- P42/n Hf3Ge(110) on I-42d CdSiAs2(110): ML-r²SCAN+rVV10 with HSE06 band edges (remark: this method failed a lab check) Schottky barrier Φ_n 0.68 eV
- BiIn3Se6 (P2_1/c): ML-r²SCAN+rVV10 formation energy -0.60 eV/atom
- YbRh3C (Pm-3m): ML-r²SCAN formation energy -0.41 eV/atom
- aluminium niobate (C2/m), Si_Al center: ML-HSE (remark: further charges may be stable) (+/0) level relative to the valence band maximum 4.52 eV